Surrogate-model predictions

1. α-GaN, C interstitial neighboring a C substitutional on N: estimated HSE association energy ((C(N)–C(i))^•• formed from C(N)^× + C(i)^••, energy cost of separating the pair) 2.22 eV
2. C (Fd-3m), O on C's site next to interstitial Be: ML-HSE association energy ((O(C)–Be(i))^•• formed from O(C)^• + Be(i)^•, energy cost of separating the pair) 0.72 eV
3. 3C-GaP, Cd substitutional on Ga neighboring a Be substitutional on Ga: surrogate HSE association energy (p-type limit, EF = Ev, energy cost of separating the pair) -0.29 eV
4. 3C-SiC (F-43m), Li interstitial neighboring an Al substitutional on Si: ML-estimated HSE association energy (neutral defects, energy cost of separating the pair) 2.64 eV
5. alpha-Al2O3 (R-3c), Ge substitutional on Al neighboring a Cl substitutional on O: ML-HSE association energy ((Cl(O)–Ge(Al))′′ formed from Cl(O)′ + Ge(Al)′, energy cost of separating the pair) 2.17 eV
6. Ge-I, substitutional vanadium atom neighboring a substitutional Te atom: estimated HSE association energy (p-type limit, EF = Ev, energy cost of separating the pair) 0.38 eV
7. monoclinic ZnGaInO4 (P2/m), Mg substitutional on Ga neighboring a Li substitutional on Ga, an ordered alloy: ML-HSE association energy ((Li(Ga)–Mg(Ga))′′′ formed from Li(Ga)′′ + Mg(Ga)′, energy cost of separating the pair) -0.82 eV
8. monoclinic ordered Hf0.5Zr0.5O2 (Pc), Na substitutional on Zr neighboring a Cu substitutional on Zr, an ordered alloy: surrogate HSE association energy ((Cu(Zr)–Na(Zr))′′ formed from Cu(Zr)′ + Na(Zr)′, energy cost of separating the pair) 1.11 eV
9. tetragonal rutile SnO2, F interstitial neighboring the C interstitial: ML-predicted HSE association energy (p-type limit, EF = Ev, energy cost of separating the pair) 0.69 eV
10. α-quartz SiO2, antisite O on the Si sublattice neighboring an Al substitutional on Si: estimated HSE association energy (n-type limit, EF = Ec, energy cost of separating the pair) -1.14 eV
11. zinc-blende ZnTe, vanadium interstitial neighboring an Al substitutional on Zn: ML-HSE association energy (p-type limit, EF = Ev, energy cost of separating the pair) -0.6 eV
12. 2H-AlN, Mn substitutional on Al neighboring a Hf substitutional on Al: ML-predicted HSE association energy (neutral defects, energy cost of separating the pair) 3.4 eV
13. monoclinic HfO2 (P21/c), Zr substitutional on Hf neighboring a B substitutional on Hf: surrogate HSE association energy (Fermi level at the host's own trapped hole's level, energy cost of separating the pair) 0.08 eV
14. 2H-MoS2 (P63/mmc), Y substitutional on Mo neighboring a Si substitutional on Mo: ML-estimated HSE association energy ((Si(Mo)–Y(Mo))′′ formed from Si(Mo)′ + Y(Mo)′, energy cost of separating the pair) 0.36 eV
15. wurtzite BeO, N interstitial neighboring the Fe interstitial: surrogate HSE association energy (EF = Ev + Eg/2, energy cost of separating the pair) 2.01 eV
16. fluorite CaF2, Te substitutional on F neighboring antisite Ca on the F sublattice: surrogate HSE association energy (EF = Ev + Eg/2, energy cost of separating the pair) 3.37 eV
17. sphalerite ZnSe, Sc substitutional on Zn neighboring a Ge substitutional on Zn: ML-HSE association energy ((Ge(Zn)–Sc(Zn))^••• formed from Ge(Zn)^•• + Sc(Zn)^•, energy cost of separating the pair) -0.6 eV
18. h-BN (P63/mmc), vanadium interstitial neighboring a Si substitutional on B: estimated HSE association energy ((Si(B)–vanadium(i))^••• formed from Si(B)^• + vanadium(i)^••, energy cost of separating the pair) -1.48 eV
19. monoclinic ZrO2, Mo substitutional on Zr neighboring a Li substitutional on Zr: ML-predicted HSE association energy ((Li(Zr)–Mo(Zr))′′′ formed from Li(Zr)′′′ + Mo(Zr)^×, energy cost of separating the pair) 0.18 eV
20. wurtzite ZnO (P63mc), Li interstitial neighboring a Ta substitutional on Zn: surrogate HSE association energy ((Ta(Zn)–Li(i))^•• formed from Ta(Zn)^• + Li(i)^•, energy cost of separating the pair) -0.5 eV
21. tetragonal HfSiO4 (I41/amd), O interstitial neighboring a Zr substitutional on Si: ML-predicted HSE association energy ((Zr(Si)–O(i))^• formed from Zr(Si)^× + O(i)^•, energy cost of separating the pair) 0.68 eV
22. cubic InP (F-43m), Ni interstitial neighboring a vacancy on the In sublattice: surrogate HSE association energy ((V(In)–Ni(i))′′ formed from V(In)′′ + Ni(i)^×, energy cost of separating the pair) 1.54 eV
23. CuAu-I ordered InGaAs2 (P-4m2), Ba on Ga's site next to Zn on Ga's site, an ordered alloy: estimated HSE association energy (p-type limit, EF = Ev, energy cost of separating the pair) 0.43 eV
24. diamond cubic Si, Ni interstitial neighboring the Fe interstitial: estimated HSE association energy (neutral defects, energy cost of separating the pair) 0.18 eV